ML-r2SCAN gives ScRu [Pm-3m] a resistivity times mean free path of 6.34 ×10⁻¹⁶ Ω m². ML-r2SCAN gives Zr3O7 [P-1] a r2SCAN gap without the coupling of 3.21 eV. ML-r2SCAN predicts that IrAu8Bi2 [I4/mmm] has a resistivity times mean free path along best axis of 13.9 ×10⁻¹⁶ Ω m². ML-HSE06 predicts that Ho3CuSnSe7 [P6_3] has a density of 6.88 g/cm³. ML-r²SCAN+U shifted to the HSE06 gap predicts that BaSr4Al2Zn3F22 [Pmn2_1] has a refractive index at 589 nm (along c) of 1.48. ML-GW (G₀W₀@r²SCAN) gives CuCdAlTe3 [Cm] an estimated least direct gap of 1.45 eV. ML-r2SCAN gives HgMgS2 [P-4m2] a vibrational free energy (50 K) of 35.1 meV/atom. ML-r2SCAN gives La6IrSi2 [Immm] a permittivity at 633 nm (ε2) of 20.4. ML-r2SCAN gives Be2SnSiP4 [I-4] an electron polaron binding of 9 meV. ML-r²SCAN+U gives CsMn2W2O7Cl [Pma2] a mean phonon frequency of 320 cm-1. ML-r2SCAN predicts that a neutral missing O atom in Ce2HfTiSe2O5 [P31m] has a change of the net moment by a vacancy of 0.021 μB. ML-r2SCAN predicts that TiMnCoFe [Pmmm] has an elastic constant (C13) of 110 GPa. ML-r²SCAN+U+rVV10 shifted to the HSE06 gap gives PbVO3 [I4/m] a birefringence at 589 nm of 0.139. ML-r2SCAN predicts that IrB2H [P2/c] has a reflectance (450 nm) of 37.3 %. ML-r²SCAN shifted to the HSE06 gap gives Ra2Li2Gd2Y2HgS10 [Cmcm] a refractive index at 589 nm (along c) of 2.53. ML-r2SCAN gives AlNi4Cu5 [C2/m] a spin polarisation at Fermi level of -24 %.